{"formula": "TiSnO4", "sg": "Cmmm", "case": "(130) surface", "xc": "ML-r²SCAN+rVV10", "γ_surf [J m-2]": 1.5}
{"formula": "Mg2NpPuN4", "sg": "P2/m", "xc": "ML-r2SCAN", "intraband plasma frequency [eV]": 0.6}
{"formula": "triclinic SbNbO4", "sg": "P-1", "xc": "ML-r2SCAN", "shear modulus [GPa]": 42}
{"formula": "trigonal AlSiTe3", "sg": "P-31m", "case": "(10-11) facet, from the bulk band edges", "xc": "ML-HSE06", "ionization potential [eV]": 5.8}
{"formula": "La4SiIr3Cl4", "sg": "Pmc21", "xc": "ML-r²SCAN+rVV10", "intraband plasma frequency [eV]": 1.8}
{"formula": "Cu2TiS3", "sg": "Cc", "case": "Cu vacancy, in the growth that favours it most", "xc": "ML-r²SCAN+rVV10 with HSE06 band edges", "remark": "further charges may be stable", "formation energy (EF = Eg/2) [eV]": 0.3}
{"formula": "cubic lanthanum nitride", "sg": "Fm-3m", "case": "(110) facet, from the bulk band edges", "xc": "ML-r2SCAN", "ionization potential [eV]": 2.6}
{"formula": "orthorhombic Cu4Ca2Ba", "sg": "Immm", "case": "(112) facet", "xc": "ML-r2SCAN", "γ_surf [J m-2]": 0.7}
{"formula": "monoclinic Ca2AsBiO6", "sg": "Cm", "case": "missing As atom (v_As), at the defect's most favorable μ limit", "xc": "ML-r²SCAN with HSE06 band edges", "remark": "further charges may be stable", "formation energy (EF = Eg/2) [eV]": 3.4}
{"formula": "rhombohedral dicalcium silicate", "sg": "R-3", "case": "(01-12) facet, from the bulk band edges", "xc": "ML-r²SCAN+U", "ionization potential [eV]": 5.5}
{"formula": "orthorhombic Ta2CuLi3Na6Te12", "sg": "Fddd", "case": "neutral missing Li atom (v_Li), lithium-rich environment", "xc": "ML-r²SCAN+rVV10", "defect formation energy [eV]": 2.6}
{"formula": "In-Te-Si-O glass (cation ratio In:Te:Si = 60:20:20)", "xc": "ML-r²SCAN+rVV10", "remark": "a learned potential made the glass", "mass density [g cm⁻³]": 5.7}